{"compound": "MgNiRhSn", "space_group": "F-43m", "system": "(331) surface", "method": "ML-r2SCAN", "electron work function [eV]": 4.05}
{"compound": "AuCu5", "space_group": "P-62m", "system": "(10-11) surface", "method": "ML-r2SCAN", "electron work function [eV]": 4.59}
{"compound": "Y2CSe", "space_group": "R-3m", "system": "(10-17) surface", "method": "ML-r2SCAN", "electron work function [eV]": 3.95}
{"compound": "Sc16Mn3V3O8(112) surface", "space_group": "P-4m2, No. 115", "method": "ML-r2SCAN", "electron work function [eV]": 3.10}